# Output of a DFT surrogate (not calculations)

formula, space group, functional, remark, highest optical phonon frequency at Γ [cm^-1]
CaZrIr, P4/nmm, ML-r2SCAN meta-GGA, without LO-TO splitting, 245
Te₄Mo₃W₉S₂₀, C2/m, ML-r²SCAN+rVV10, without LO-TO splitting, 455
La₃O₄Br, P6̄, ML-r2SCAN meta-GGA, without LO-TO splitting, 499
Ba₂ZnMoO₆, R3̄m, ML-r²SCAN+U, without LO-TO splitting, 808